None of the values below was calculated or measured; each is a machine-learned estimate of what the named method would yield. Some random noise has been added.

With ML-r²SCAN, the interfacial segregation energy (energy at the preferred interface site, taking the semiconductor interior as zero) for Nb at an interstitial site at the boundary between silicon(111) and a film of VIr$_{3}$ (remark: an idealized interface) is -2.2 eV.
Property: interfacial segregation energy; system: Be substituting for Si at the interface of SiGe(110) with an overlayer of ScNi$_{5}$ (remark: an idealized interface); ML-r²SCAN value: -1.1 eV.
ML-r²SCAN | an interstitial Cu atom at an interface site in the thallium (hcp)/silicon(001) stack (remark: an idealized interface) | bulk-to-interface transfer energy (dopant energy at the best interface site minus that in the semiconductor) | about -1.6 eV
The table lists the ML-HSE06 binding energy (positive if they attract) (between neutral defects) for a $\mathrm{V_{W}}$-$\mathrm{S_{i}}$ pair in 2H-tungsten(IV) selenide as 2.36 eV.
For reference, the ML-HSE06 sequential binding energy (energy with which the preformed neutral cluster holds one further neutral interstitial) for germanium containing an interstitial Co atom attached to a vacancy decorated with four Bi on adjacent substitutional sites is 0.6 eV.
The table lists the ML-r²SCAN best-site segregation energy for the Mo$_{3}$Ge (A15)/germanium(110) heterointerface hosting the Ru interstitial (remark: an idealized interface) as -2.4 eV.
In ML-HSE06, the binding energy (positive if they attract) (between neutral defects) associated with Si-site Y adjacent to the Cu interstitial in zircon-type ZrSiO₄ is 6.4 eV.
We consider N occupying one Si site at the interface between pentatungsten trisilicide and silicon(111) (remark: an idealized interface), for which the ML-r²SCAN interface segregation energy (referenced to the dopant inside the semiconductor, negative if the best interface site attracts it) is -2.11 eV.
The short answer is that the ML-r²SCAN relaxed film-substrate work of separation for the palladium(001)/baddeleyite-structured hafnium oxide ($\bar{1}$11) stack with H at an areal density of 9.9 nm^-2 between the layers (remark: not checked against measurements) is 0.5 J m⁻².
The ML-HSE06 value of the total cluster binding energy for a monovacancy with two As and two Mg substituted in its first shell in diamond cubic silicon (Fd-3m) (remark: all defects neutral) is 7.0 eV.
ML-r2SCAN+rVV10 predicts the interfacial work of separation (both surfaces relaxed, impurity retained by the one that binds it more strongly) for a layer of niobium(110) on a substrate of PtCoO$_{2}$(01$\bar{1}$2) with B at 2.9 atoms per nm² sandwiched between them (remark: this method has passed no lab check, and failed one on pairs that react) to be 3.7 J m⁻².
ML-r2SCAN+rVV10 work of separation (relaxed, with the impurity staying on whichever surface gives the lower energy) for gold(111)/SrO-terminated strontium titanate (001) with 1/4 ML of H between film and substrate (remark: this method failed a lab check: a work of adhesion's change between two substrates): 0.9 J m⁻².
We consider the defect in Si made by adding an interstitial Ru atom to the dopant-decorated vacancy Be3V, for which the ML-HSE06 trapping energy (energy released when the neutral cluster binds one more neutral interstitial) is 2.54 eV.
